Surrogate-model predictions

fcc Al(100)/L12 ThRh₃(111) interface by ML-estimated r2SCAN+rVV10 -> work of separation W_sep 3.77 J/m2
Pmn21 Te2SO7(110) on P42/mnm FeF2(101) by ML-estimated r2SCAN+rVV10 -> work of separation W_sep 0.86 J/m2
L12 CuAu₃(111)/orthorhombic ScAlO₃(110) interface by ML-estimated r2SCAN+rVV10 (remark: this method failed a lab check: work of separation) -> work of separation W_sep 0.89 J/m2
orthorhombic Y₃TaO₇(110)/rhombohedral Sb₂Te₃(0001) interface by ML-estimated r2SCAN+rVV10 -> work of separation W_sep 0.37 J/m2